CuNiSe in Pnma, (100) surface
functional: ML-DFT (r2SCAN)
adsorption energy of Cl by r2SCAN: -0.41 eV

largely disordered AlY/a-SiO<sub>2</sub>
functional: ML-DFT (r2SCAN)
remark: a learned potential made the glass
unrelaxed work of separation: 2.82 J/m²

AgAlO<sub>2</sub> in R-3m
functional: ML-DFT (r2SCAN)
shear modulus: 63 GPa

interface between Au(001) and lithium niobate-structured LiNbO<sub>3</sub>(11−20)
functional: ML-r2SCAN+rVV10 with HSE06 band edges
electron barrier: 1.15 eV

Ti<sub>5</sub>B<sub>6</sub> in Cmmm
functional: ML-DFT (r2SCAN)
mean linear thermal expansion at 300 K: 5.7 ppm/K

SrGe(SO4)2 in C2/m
functional: ML-hybrid DFT (HSE06)
remark: without LO-TO splitting
highest zone-center phonon frequency: 1251 cm⁻¹

CaLaAlSnO<sub>6</sub> (110) surface in F-43m
functional: ML-DFT (r2SCAN)
surface energy: 1.53 J/m²

Ta<sub>17</sub>Ti<sub>12</sub>Nb<sub>3</sub>W<sub>7</sub> in Fm-3m
functional: ML-DFT (r2SCAN)
plasma frequency: 4.09 eV

YAg<sub>2</sub>Zn<sub>2</sub> in C2/m
functional: ML-DFT (r2SCAN)
shear modulus: 23.4 GPa

SrNb<sub>2</sub>O<sub>3</sub>(NO<sub>4</sub>)<sub>2</sub> in R-3m
functional: ML-DFT (r2SCAN)
bulk modulus: 55 GPa

amorphous 51.5Al<sub>2</sub>O<sub>3</sub>·48.5MgO
functional: an ML model of a learned potential
density: 2.87 g/cm³

largely disordered W<sub>3</sub>Au/a-HfO<sub>2</sub>, with 7 interfacial O atoms per nm²
functional: ML-DFT (r2SCAN)
remark: a learned potential made the glass; this method failed a lab check
effective work function: 4.80 eV

junction between β-(In<sub>x</sub>Ga<sub>1−x</sub>)<sub>2</sub>O<sub>3</sub> (x = 0.125) and β-Al<sub>0.75</sub>In<sub>0.5</sub>Ga<sub>0.75</sub>O<sub>3</sub>, pseudomorphic on β-Al<sub>0.5</sub>In<sub>0.5</sub>GaO<sub>3</sub>(010)
functional: an ML model of a dielectric-dependent hybrid+SOC
remark: this method failed a lab check
hole barrier from the first layer into the second: -0.04 eV

amorphous SiO<sub>2</sub>/HfO<sub>2</sub> stack with an oxide layer whose cations are 75% lutetium and 25% aluminum
functional: ML-DFT (r2SCAN)
remark: a learned potential made the glass; this method failed a lab check; the HfO2 is largely crystalline
threshold shift: -0.175 V

Cd<sub>17</sub>Ge<sub>2</sub>Te<sub>17</sub> (101) surface in Pmm2
functional: ML-DFT (r2SCAN)
ionization potential: 4.94 eV

amorphous 41.8Bi<sub>2</sub>O<sub>3</sub>·41.1ZnO·17HfO<sub>2</sub>
functional: ML-DFT (r2SCAN)
remark: a learned potential made the glass
static dielectric constant: 22.8